Estimated by a model fitted to DFT

We ran estimated HSE06 on the Co interstitial neighboring Nb on the Hf site in monoclinic hafnium(IV) oxide (space group P2$_{1}$/c) and found that its E$_{bind}$ for ($\mathrm{Nb_{Hf}}$–$\mathrm{Co_{i}}$)$^{2+}$ formed from $\mathrm{Nb_{Hf}}^{+}$ + $\mathrm{Co_{i}}^{+}$ (positive if bound) is -0.09 eV.